TaCuSi (Imma, #74) | ML-r2SCAN | estimated electronic band gap 0.00 eV
CsHgBr$_3$ (P6$_3$/mmc, #194), Br$_\text{i}$ | ML-HSE06 (remark: further charges may be stable) | ε(+/0) − E$_v$ 1.14 eV
Ga$_2$O$_3$(100) [C2/m]/NbC(100) [Fm$\bar{3}$m] stack | ML-r2SCAN+rVV10 (remark: this method failed a lab check) | interface separation energy 1.35 J/m²
NbFe$_6$Ga$_5$ (Cmmm, #65) | ML-r2SCAN | unscreened plasma frequency 2.30 eV
PdCoO$_2$(0001) [R$\bar{3}$m]/ScAlN$_2$(010) [Pmc2$_1$] [wurtzite (10-10)] stack | ML-r2SCAN+rVV10 (remark: this method failed a lab check) | interface separation energy 3.27 J/m²
SrLa$_2$O$_4$ (Cmcm, #63), Te$_\text{O}$, in the growth regime where the defect forms most readily | ML-r2SCAN+rVV10 with HSE06 band edges (remark: further charges may be stable) | E$_{form}$ (E$_F$ at midgap) 2.22 eV
Ir$_3$Y on a-SiO$_2$ | ML-r2SCAN (remark: a learned potential made the glass; this method failed a lab check) | effective work function (EWF) 3.79 eV
ScTa7O19 (P-6c2) | ML-evGW0 | estimated electronic band gap 5.24 eV
WO$_3$(001) covered by Pd(001) | ML-r2SCAN+rVV10 with HSE06 band edges | Schottky barrier Φ$_n$ 0.33 eV
Pd(111) on Ca-ended CaTiO3(010) (orthorhombic perovskite structure) | ML-r2SCAN+rVV10 with HSE06 band edges | Schottky barrier Φ$_n$ 1.73 eV
Rb$_2$NbO$_3$(PO$_3$) (C2, #5) | ML-r2SCAN | shear modulus μ 17.7 GPa
β-(Al$_x$Ga$_{1-x}$)$_2$O$_3$ (x = 0.625)/β-(Al$_x$In$_{1-x}$)$_2$O$_3$ (x = 0.75) grown on β-Al$_{0.75}$In$_{0.25}$GaO$_3$(010) | an ML model of a dielectric-dependent hybrid + SOC (remark: this method failed a lab check) | ΔE$_c$ (β-Al$_{1.5}$In$_{0.5}$O$_3$ relative to β-Al$_{1.25}$Ga$_{0.75}$O$_3$) -0.50 eV
TlAlF$_4$(001) [P4/mmm] on GaP(110) [F$\bar{4}$3m] | ML-r2SCAN+rVV10 with HSE06 band edges | ΔE$_v$ (TlAlF$_4$ relative to GaP) -1.29 eV
I4/mmm Ca4P2O(001) on I4/m Ba2CaWO6(001), fit 2 | ML-r2SCAN+rVV10 with HSE06 band edges | ΔE$_v$ (Ca$_4$P$_2$O relative to Ba$_2$CaWO$_6$) 3.16 eV
Fe12NiPd3Pt8 (Cccm) | ML-r2SCAN | compression modulus 204 GPa
Sr2W3O10 (C2/m), (100) surface, from the bulk band edges | ML-r2SCAN+U | ionization energy 4.53 eV
thulium sesquisulfide (Cm, #8) | ML-HSE06 | high-frequency dielectric constant 5.77
Si2Ir3 (R-3m), (0001) surface | ML-RPBE | RPBE adsorption energy of O 1.10 eV
Pb$_8$Ti$_8$O$_{23}$ (Pm, #6) | ML-r2SCAN | CBM effective mass 1.66 mₑ
MoO$_2$(100) [P4$_2$/mnm]/BaSrTi$_2$O$_6$(100) [I4mm] [perovskite (110)] stack | ML-r2SCAN+rVV10 (remark: this method failed a lab check) | interface separation energy 1.57 J/m²
hydrohalite (NaCl·2H$_2$O) | ML-HSE06 | high-frequency dielectric constant 2.14
SrCu$_3$O$_3$ (Cmmm, #65), Cu$_\text{i}$ diffusion, path: the easiest | ML-r2SCAN on a learned potential's paths | activation energy for migration 0.40 eV
La$_6$Zr$_{10}$Zn$_{23}$Ge$_6$P$_3$ (Fm$\bar{3}$m, #225), Vac$_\text{P}$[0], P-rich limit | ML-r2SCAN | ΔE$_f$ 3.91 eV
Ca$_2$Fe$_2$As$_3$C (Pm, #6) | ML-r2SCAN | formation energy from the elements -0.52 eV atom⁻¹
Sr$_3$SnS$_4$ (P4/mmm, #123) | ML-HSE06 | high-frequency dielectric constant 7.52
(Th,Ti)O$_x$-inserted amorphous SiO$_2$/HfO$_2$ (inserted cations: 50% Th, 50% Ti) | ML-r2SCAN (remark: a learned potential made the glass; this method failed a lab check; the HfO2 is largely crystalline) | ΔV$_{th}$ -0.218 V
Co$_3$Te$_3$Pt$_6$C$_2$N (P2/m, #10) | ML-r2SCAN | electrical resistivity at 300 K 36.0 μΩ cm
SiC(110) [F$\bar{4}$3m] on ZnGa$_2$O$_4$(100) [Fd$\bar{3}$m] | ML-r2SCAN+rVV10 with HSE06 band edges | ΔE$_v$ (SiC relative to ZnGa$_2$O$_4$) 2.54 eV
PdHg(111) [P4/mmm]/BaMg$_2$P$_2$(10$\bar{1}$1) [P$\bar{3}$m1] interface | ML-r2SCAN+rVV10 with HSE06 band edges (remark: this method failed a lab check) | Schottky barrier Φ$_n$ 0.61 eV
(110) lithium gallium telluride surface (I$\bar{4}$2d, #122) | ML-r2SCAN | r²SCAN adsorption energy of CO -0.47 eV
ZnAlAsSe (R3m, #160), temperature: 300 | ML-r2SCAN+rVV10 | r2SCAN-BTE orientationally averaged lattice thermal conductivity at room temperature in the isotopically pure limit 20.4 W/m·K
Na3Mg(ZrO3)(PO4) (Cc) | ML-HSE06 | high-frequency dielectric constant 2.76